# Predictions of a model fitted to DFT for materials that may not exist

With ML-r2SCAN+rVV10, we obtain for Hg7MgTe8 (No. 216) (at 300 kelvin) a median free path ℓ of the phonons that carry heat of 12.4 nm.

Calculations on AuBeGaSe4 (No. 82) (at 300 kelvin) with ML-DFT-r2SCAN yield a median free path ℓ of the phonons that carry heat of 56 nm.

With ML-DFT-r2SCAN, we obtain for Cr2MgO8V2 (No. 44) (at 300 kelvin) a median free path ℓ of the phonons that carry heat of 69 nm.

With ML-DFT-r2SCAN, we obtain for Ag3S8Sc15Se16 (No. 216) (at 300 kelvin) a median free path ℓ of the phonons that carry heat of 41 nm.

With ML-r2SCAN+U, we obtain for F5Mn3O (No. 12) (at 300 kelvin) a median free path ℓ of the phonons that carry heat of 14.0 nm.

With ML-r2SCAN+rVV10, we obtain for BrNdTe (No. 14) (at 300 kelvin) a median free path ℓ of the phonons that carry heat of 14.1 nm.

With ML-r2SCAN+rVV10, we obtain for MnGa2Te3O (P1) (at 300 K) a median free path ℓ of the phonons that carry heat of 55 nm.

Calculations on NiO6PbSe2 (No. 36) (at 300 kelvin) with ML-r2SCAN+U yield a median free path ℓ of the phonons that carry heat of 5.9 nm.

With ML-r2SCAN+rVV10, we obtain for AgGaS3Zn (No. 8) (at 300 kelvin) a median free path ℓ of the phonons that carry heat of 52 nm.

Calculations on O8Sn3Sr2 (No. 186) (at 300 kelvin) with ML-DFT-r2SCAN yield a median free path ℓ of the phonons that carry heat of 39 nm.

Calculations on F3La (No. 62) (at 300 kelvin) with ML-DFT-r2SCAN yield a median free path ℓ of the phonons that carry heat of 9.6 nm.

Calculations on SrMn2O2 (I41/amd) (at 300 K) with ML-DFT-r2SCAN yield a median free path ℓ of the phonons that carry heat of 9.6 nm.